Output of a DFT surrogate (not first-principles results)

Within ML-r2SCAN+rVV10 with HSE06 band edges, the rutile-type IrO2(110)/cubic RbH(100) interface (remark: this method failed a lab check) is found to have a φBn of 1.87 eV.
P4/mbm Hf3Si2(100) on P63/mmc Ru(0001), fit 2 was studied in ML-r2SCAN+rVV10 (remark: this method failed a lab check), where its work of separation equals 4.50 J/m^2.
Within ML-r2SCAN, Ba3InN [Amm2] is found to have a formation energy of -0.50 eV per atom.
Within ML-r2SCAN, Sc2RuAuMg2 [Cm] is found to have a plasma frequency of 3.37 eV.
MgGa2SnP4 [I-42m] was studied in ML-r2SCANh, where its estimated energy band gap equals 2.21 eV.
KTmZrSe4 [I-4] was studied in ML-HSE06 (remark: 4f levels left out), where its estimated energy band gap equals 2.37 eV.
Within ML-r2SCAN, MgRhBi [P4/nmm] is found to have an estimated energy band gap of 0.00 eV.
YIn5N14 [P-1] was studied in ML-r2SCAN, where its shear modulus equals 38.0 GPa.
Sr3Sc [P63/mmc] was studied in ML-r2SCAN, where its plasma frequency equals 1.69 eV.
Ca2AgAu4Al3 [P-4m2] was studied in ML-r2SCAN, where its shear modulus equals 18.3 GPa.
Within ML-r2SCAN, Sc4Al4O11 [R3] is found to have a static k value of 20.0.
Fe9Zn7 [Pm-3m] was studied in ML-r2SCAN, quasi-harmonic to first order, where its r²SCAN orientation-averaged coefficient of linear thermal expansion at 300 K equals 13.6 ppm/°C.
ordered Sr2Ta0.5Nb0.5InO6 [Cmc21] was studied in ML-r2SCAN, quasi-harmonic to first order, where its r²SCAN orientation-averaged coefficient of linear thermal expansion at 300 K equals 8.4 ppm/°C.
a-ZrO2–Ta2O5–HfO2 (57.5 mol% ZrO2, 14.9 mol% Ta2O5, 27.6 mol% HfO2) was studied in ML-r2SCAN+rVV10 (remark: a learned potential made the glass), where its Young modulus equals 129 GPa.
Within ML-r2SCAN, the (0001) surface of NaScS2 [R-3m] is found to have an ionization potential of 2.84 eV.
Within ML-r2SCAN, the (001) surface of CaTa2Ru3 [P4/mmm] is found to have a γ_surf of 1.07 J/m^2.